Wherever a method is named below, the value is a machine-learned estimate of what it would give, not a calculation or measurement. Some random noise has been added.

Next is substitutional P directly beside Ni on the Si sublattice in Si, where ML-HSE06 puts the binding energy (drop in energy from two distant neutral defects to one neutral pair) at about 1.95 eV.
Here the neutral-state binding energy for the 1NN complex of a substitutional Li atom with interstitial Ag in Si is given by ML-HSE06 as about 3.8 eV.
Question: For the O interstitial and Ru on a host lattice site on neighbouring sites in Si (Fd-3m), what is the binding energy (drop in energy from two distant neutral defects to one neutral pair) in ML-HSE06? Answer: 0.50 eV.
If you need the work of separation after relaxation for an overlayer of Na(110) on Ti-ended Ti5Si3(10-11) (Mn5Si3 structure) with a sheet density of 7.4e14 N atoms per cm² at the buried interface (remark: this method has passed no lab check, and failed one on pairs that react), ML-r2SCAN+rVV10 gives about 1.42 J/m2.
The ML-r2SCAN relaxed work of separation (impurity left on the energetically preferred surface) for the Nb(110)/B-type pentoxide-type Nb2O5(111) stack with 13.9 atoms/nm² of O between the layers (remark: not checked against measurements) is about 1.2 J/m².
When zinc-blende InP containing one C atom in an interstitial position and a single S atom replacing P as nearest neighbours is treated with ML-HSE06, the binding energy (separated minus paired, all defects neutral) is about 1.0 eV.
The separation energy per unit area (after relaxation, impurity kept on the side that minimizes the energy) obtained with ML-r2SCAN+rVV10 for Nb(110) on MoO2(010) (tugarinovite structure) with C at a dose of 2.5e14 cm^-2 trapped beneath the film (remark: this method has passed no lab check, and failed one on pairs that react) is about 3.0 J/m2.
The short answer is that the ML-r2SCAN+rVV10 film-substrate work of separation (including relaxation, with the impurity remaining on the surface where it is more stable) for the Pd(001)-on-MoO2(100) (tugarinovite structure) interface carrying S impurities at 9.1e14 cm⁻² (remark: this method has passed no lab check, and failed one on pairs that react) is 0.8 J/m².
In the ML-r2SCAN description of the NiAl(110)/Ti-ended TiB2(0001) (aluminium diboride structure) interface after the addition of an amount of B equivalent to 0.44 ML (remark: not checked against measurements), the relaxed work of separation (cost per unit area of detaching the film, with the impurity on the more favourable face) is 3.8 J/m².
The ML-r2SCAN data give the interface segregation energy for the Sc interstitial at an interface site in the Ir (fcc)/Si(111) stack (remark: an idealized interface) as -3.2 eV.
For a system consisting of substitutional Te on the C site adjacent to a single F interstitial in 4H-SiC, the ML-HSE06 neutral-pair binding energy is about 2.67 eV.
For the neutral-pair binding energy of the nearest-neighbour configuration of P substituting for O and Zn at an interstitial site in rutile SnO2, ML-HSE06 yields about 1.9 eV.
The binding energy that ML-HSE06 assigns to the 1NN complex of an empty Si lattice site with La substituting for Si in 4H-SiC (remark: all defects neutral) is 1.64 eV.
